PdAu3Al [P-1] / ML-DFT-r2SCAN / electrical resistivity times electron MFP: 12 ×10⁻¹⁶ Ω m²
La5AlSi2 [I4/mcm] / ML-DFT-r2SCAN / electrical resistivity times electron MFP: 37 ×10⁻¹⁶ Ω m²
Nb2VGa2 [P4/mbm] / ML-DFT-r2SCAN / electrical resistivity times electron MFP: 21 ×10⁻¹⁶ Ω m²
AlCr6Mo3P13 [I4mm] / ML-DFT-r2SCAN / electrical resistivity times electron MFP: 63 ×10⁻¹⁶ Ω m²
LuRh2B2N [R-3m] / ML-DFT-r2SCAN / electrical resistivity times electron MFP: 21 ×10⁻¹⁶ Ω m²
Li5RuO6 [C2/m] / ML-DFT-r2SCAN / electrical resistivity times electron MFP: 82 ×10⁻¹⁶ Ω m²
Rh3AuMg4 [Pmmm] / ML-DFT-r2SCAN / electrical resistivity times electron MFP: 13 ×10⁻¹⁶ Ω m²
NiAuGa2 [Cmcm] / ML-DFT-r2SCAN / electrical resistivity times electron MFP: 11 ×10⁻¹⁶ Ω m²